## BRuF6 (No. 148)
ML-r2SCAN results
Poisson's ratio (μ): 0.22